Surrogate-model predictions

{"formula": "baddeleyite-type HfO2", "case": "interstitial Fe atom directly beside a single N interstitial", "xc": "ML-HSE06", "remark": "shallow levels aren't counted", "transition level above valence band (+5/+4) [eV]": 1.22}